crystal & symmetry & theory & energy separation between the two lowest conduction bands [eV] \\
\hline
C$_{28}$H$_{40}$B$_{2}$N$_{8}$Na & P$\bar{1}$ & ML-r2SCAN+rVV10 & 0.57 \\
K$_{2}$VSbSe$_{2}$S$_{3}$ & Ama2 & ML-r2SCAN+rVV10 & 0.03 \\
UO3 & P63cm & ML-r2SCAN meta-GGA & 0.00 \\
C$_{10}$H$_{13}$BrCu$_{2}$O$_{4}$ & P2$_{1}$ & ML-r2SCAN+rVV10 & 0.01 \\